Estimates for ideal, clean interfaces

[ML-r2SCAN+rVV10] Sr-terminated SrZrO₃(010) (orthorhombic perovskite structure) covered by Ag(001) (remark: this method failed a lab check: a work of adhesion's change between two substrates): work of separation = 0.8 J/m²